Rough figures, taken from calculations and perturbed at random

approximate DFT-HSE06 gives a nearest-neighbor Y_Hf–F_O pair in polar orthorhombic hafnium oxide (Pca21) a pair binding energy for (F_O–Y_Hf) (q = -2) formed from F_O (q = -1) + Y_Hf (q = -1) (energy cost of separating the pair) of 0.27 eV. approximate DFT-HSE06 predicts that Cl on C's site next to Si on C's site in 4H-SiC (P63mc) has a pair binding energy for (Cl_C–Si_C) (q = -1) formed from Cl_C (q = -1) + Si_C (q = 0) (energy cost of separating the pair) of 0.01 eV. approximate DFT-HSE06 gives As on Si's site next to Mg on Si's site in alpha-quartz SiO2 (P3221) (remark: the host may rearrange around Mg_Si(0)) a pair binding energy for neutral pair from neutral constituents (energy cost of separating the pair) of 4.47 eV. approximate DFT-HSE06 gives Al on Ga's site next to S on O's site in beta-Ga2O3 (C2/m) (remark: the host may rearrange around Al_Ga–S_O(+4); S_O(+4) may not be converged; the host may rearrange around S_O(+4)) a pair binding energy for (Al_Ga–S_O) (q = +4) formed from Al_Ga (q = 0) + S_O (q = +4) (energy cost of separating the pair) of -0.68 eV. approximate DFT-HSE06 gives a nearest-neighbor Mn_Ga–Ca_Ga pair in wurtzite gallium nitride (P63mc) a pair binding energy for neutral pair from neutral constituents (energy cost of separating the pair) of 1.72 eV. approximate DFT-HSE06 predicts that a nearest-neighbor V_O–V_O pair in monoclinic zirconia (P21/c) has a pair binding energy for (V_O–V_O) (q = 0) formed from V_O (q = 0) + V_O (q = 0) (energy cost of separating the pair) of 0.77 eV. approximate DFT-HSE06 predicts that a nearest-neighbor N_C–Ge_C pair in carbon (C) (Fd-3m) has a pair binding energy for (Ge_C–N_C) (q = -1) formed from Ge_C (q = 0) + N_C (q = -1) (energy cost of separating the pair) of 0.95 eV.